Predictions of a model fitted to DFT for materials that may not exist

At the ML-HSE06 level, Mn on Zn's site in Zn2Ge2AsP3 (C2) (remark: further charges may be stable) shows a (+1/0) defect level above the top of the valence band of 0.01 eV.
At the ML-HSE06 level, P-site Ge in Ca3AlP3 (calcium aluminum phosphide) (No. 62) (remark: further charges may be stable) shows a (+1/0) defect level above the top of the valence band of 0.19 eV.
At the ML-HSE06 level, interstitial Ge in BaGe5O11 (P21/c) (remark: further charges may be stable) shows a (+1/0) defect level above the top of the valence band of 4.11 eV.
According to ML-HSE06, Br on Se's site in Cd4BeSe5 (I-4) (remark: further charges may be stable) has a (+1/0) defect level above the top of the valence band of 1.95 eV.
According to ML-HSE06, a C vacancy defect in C14H13N3 (No. 2) (remark: further charges may be stable) has a (+1/0) defect level above the top of the valence band of 0.01 eV.
At the ML-DD-RSH-CAM level, Cd on Se's site in Mg2CdSe3 (Cc) (remark: further charges may be stable) shows a (+1/0) defect level above the top of the valence band of 2.56 eV.
At the ML-DD-RSH-CAM level, Ge on As's site in SbO(AsO4) (P212121) (remark: further charges may be stable) shows a (+1/0) defect level above the top of the valence band of 1.81 eV.
According to ML-HSE06, the Ba self-interstitial in ZnBa7O8 (zinc barium oxide) (No. 1) (remark: further charges may be stable) has a (+1/0) defect level above the top of the valence band of 3.40 eV.
At the ML-r2SCAN with HSE06 band edges level, an O vacancy defect in K3Pa2VO9 (potassium protactinium vanadium oxide) (No. 12) (remark: further charges may be stable) shows a (+1/0) defect level above the top of the valence band of 3.34 eV.
At the ML-DD-RSH-CAM level, O-site Cl in Ti3SnO8 (titanium tin oxide) (No. 71) (remark: further charges may be stable) shows a (+1/0) defect level above the top of the valence band of 3.65 eV.
According to ML-DD-RSH-CAM, Lu on the S site in Lu2S3 (lutetium sulfide) (No. 60) (remark: further charges may be stable) has a (+1/0) defect level above the top of the valence band of 3.06 eV.
At the ML-r2SCAN with HSE06 band edges level, an O vacancy defect in KLu(CO3)2 (No. 15) (remark: further charges may be stable) shows a (+1/0) defect level above the top of the valence band of 2.64 eV.